The numbers that follow are not calculations or measurements: all are machine-learned estimates of what the specified method would give. Some random noise has been added.

The work of separation (relaxed separated slabs minus the joined interface, per unit area, with the impurity on its preferred side) that estimated r2SCAN+rVV10 assigns to the Sn(100)/Ni2Si(210) (Co2Si structure) junction incorporating 5.6 atoms/nm² of F (remark: this method has passed no lab check, and failed one on pairs that react) is about 1.3 J/m2.
In the estimated r2SCAN description of the Ag(111)/molybdenum disilicide-type MoSi2(001) junction incorporating F at 3/4 monolayer coverage (remark: not checked against measurements), the work of separation (relaxed separated slabs minus the joined interface, per unit area, with the impurity on its preferred side) is about 0.3 J/m2.
Method: estimated HSE06; property: binding energy (cost of moving the two defects far apart, all species neutral); structure: Sr on a host lattice site paired with Zn at a site normally held by Ge at nearest-neighbour distance in Ge (Fd-3m); value: about 1.5 eV.
As for an overlayer of Sb(0001) on MgTiO3(10-14) (ilmenite structure) with 5.3 B atoms per square nanometre at the buried interface (remark: this method failed a lab check: a work of adhesion's change between two substrates), the work of separation (relaxed separated slabs minus the joined interface, per unit area, with the impurity on its preferred side) with estimated r2SCAN+rVV10 comes out at 0.3 J/m2.
Applied to Ag(001) bonded to scheelite-type HfGeO4(001) with Mg at 4.3 atoms per nm² in between (remark: this method failed a lab check: a work of adhesion's change between two substrates), estimated r2SCAN+rVV10 gives the relaxed adhesion energy (work per area to split the interface, minimized over which surface keeps the impurity) as 1.1 J/m2.
In this work, the relaxed film-substrate work of separation for Au(111) bonded to BaWO4(001) (scheelite structure) with a sheet density of 4.2e14 C atoms per cm² in between (remark: this method failed a lab check: a work of adhesion's change between two substrates) at the estimated r2SCAN+rVV10 level is 0.7 J/m2.
In this work, the incremental interstitial binding energy for the vacancy-dopant cluster Se4V in silicon after capturing an interstitial W atom (remark: all defects neutral) at the estimated HSE06 level is about 0.59 eV.
The value we adopt for the estimated r2SCAN work of separation (relaxed separated slabs minus the joined interface, per unit area, with the impurity on its preferred side) of Rh(111) bonded to FeB-type TiSi(110) with 1.3e15 B atoms per square centimetre in between (remark: not checked against measurements) is about 3.2 J/m2.
The predicted binding energy (cost of moving the two defects far apart, all species neutral) for the nearest-neighbour pair of the Na_i defect and As at a site normally held by Si in SiGe, using estimated HSE06, is 0.5 eV.
Applied to Ta at a site normally held by Be adjacent to Ti at a site normally held by Be in wurtzite BeO, estimated HSE06 gives the pair binding strength (energy by which the neutral pair lies below its separate neutral constituents) as 0.1 eV.
This section concerns an interstitial B atom sitting between the amorphous Ta0.9Nb0.1O2.5 film and the Si(001) surface (remark: an idealized interface; a learned potential made the glass), whose energy of segregation (dopant at the optimal interface site minus dopant in the semiconductor) in estimated r2SCAN is -3.22 eV.
Next is a pair of adjacent defects in GaP (F-43m) comprising Pt at a site normally held by Ga and the V_Ga defect, where estimated HSE06 puts the pair binding strength (energy by which the neutral pair lies below its separate neutral constituents) at 0.1 eV.
The value we adopt for the estimated HSE06 pair binding energy (energy of the isolated neutral defects minus that of the neutral pair) of a pair of adjacent defects in SiGe (F-43m) comprising Ag at a site normally held by Si and O at a site normally held by Si is about 1.25 eV.
We consider the nearest-neighbour configuration of one Zn atom in place of a host Si atom and one Sr atom in place of a host Si atom in Si, for which the estimated HSE06 neutral complex binding energy is about 1.8 eV.
Applied to a vacancy decorated with one N and one Bi on adjacent substitutional sites in Ge (remark: all defects neutral), estimated HSE06 gives the overall binding energy as 3.3 eV.
The estimated HSE06 neutral-pair binding energy (positive when the pair is more stable than its separate neutral parts) for substitutional Y on the C site and Zr on the C sublattice in adjacent positions in the diamond lattice is 1.86 eV.
